Approximate values: calculated results with some random noise added.

Here the association energy for (C_{N}-V_{B})[+] formed from C_{N}[+] + V_{B}[0] (energy cost of separating the pair) for the (V_{B}–C_{N}) defect complex in h-boron nitride (remark: C_N–v_B(+1) can rearrange into a lower defect; C_N–v_B can rearrange into a lower defect; v_B can rearrange into a lower defect) is given by approximate DFT-r2SCAN as about 4.59 eV.
In the approximate PBE0 description of the (H_{i}–Mg_{Ga}) defect complex in monoclinic gallia, the association energy for (Mg_{Ga}-H_{i})[0] formed from Mg_{Ga}[-] + H_{i}[+] (energy cost of separating the pair) is about 0.5 eV.
Applied to the (S_{P}–O_{P}) defect complex in zinc-blende indium monophosphide, approximate DFT-r2SCAN gives the association energy for (O_{P}-S_{P})[2+] formed from O_{P}[+] + S_{P}[+] (energy cost of separating the pair) as about -0.37 eV.
Turning to the (Nb_{Zr}–N_{O}) defect complex in monoclinic zirconium oxide (remark: N_O–Nb_Zr(+6) may not be converged), the approximate DFT-HSE06 association energy for (N_{O}-Nb_{Zr})[6+] formed from N_{O}[5+] + Nb_{Zr}[+] (energy cost of separating the pair) amounts to -0.19 eV.
In approximate DFT-HSE06, the association energy for (N_{O}-N_{O})[2-] formed from N_{O}[-] + N_{O}[-] (energy cost of separating the pair) associated with the (N_{O}–N_{O}) defect complex in anatase titanium(IV) oxide (I4_1/amd) (remark: a level of N_O–N_O may be missing) is -0.13 eV.
Note on the (V_{N}–Zn_{Al}) defect complex in 2H-aluminium nitride: association energy for (Zn_{Al}-V_{N})[-] formed from Zn_{Al}[-] + V_{N}[0] (energy cost of separating the pair) with approximate DFT-r2SCAN is 0.7 eV.
The association energy for EF = Ev + Eg/2 (energy cost of separating the pair) that approximate DFT-HSE06 assigns to N on B's site next to O on N's site in h-BN (P63/mmc) is about 1.9 eV.
In this work, the association energy for (As_{Ga}-Cu_{Ga})[0] formed from As_{Ga}[+] + Cu_{Ga}[-] (energy cost of separating the pair) for the (Cu_{Ga}–As_{Ga}) defect complex in cubic gallium monoarsenide at the approximate DFT-r2SCAN level is 1.35 eV.
Using approximate DFT-HSE06, we find that the association energy for p-type limit, EF = Ev (energy cost of separating the pair) for the (Ti_{Al}–F_{O}) defect complex in sapphire (aluminium oxide) is about -0.54 eV.
Note on the (F_{O}–Al_{Ge}) defect complex in α-quartz germanium oxide (P3_121): association energy for (Al_{Ge}-F_{O})[0] formed from Al_{Ge}[-] + F_{O}[+] (energy cost of separating the pair) with approximate DFT-HSE06 is 1.55 eV.
